Estimated by a model fitted to DFT

At the ML-estimated HSE06 level, the complex formed by an indium vacancy and the oxygen self-interstitial (V_{In}–O_{i}) in bixbyite indium oxide (space group No. 206) shows a binding energy of the complex for n-type limit, E_F = E_c (energy cost of separating the pair) of 0.4 eV.

According to estimated HSE06, the complex formed by nitrogen replacing oxygen and sodium replacing hafnium (N_{O}–Na_{Hf}) in monoclinic hafnium oxide (space group No. 14) has a binding energy of the complex for (N_{O}–Na_{Hf})^{-1} from N_{O}^{+2} + Na_{Hf}^{-3} (energy cost of separating the pair) of 2.31 eV.

According to surrogate HSE06, Nb on Al's site next to interstitial F in alpha-Al2O3 (space group R-3c) has a binding energy of the complex for (Nb_{Al}–F_{i})^{-1} from Nb_{Al}^{0} + F_{i}^{-1} (energy cost of separating the pair) of 0.59 eV.

According to ML-HSE06, F on O's site next to Sr on In's site in InGaZnO4 (space group P2/m) (an ordered alloy) has a binding energy of the complex for (F_{O}–Sr_{In})^{0} from F_{O}^{+1} + Sr_{In}^{-1} (energy cost of separating the pair) of 0.66 eV.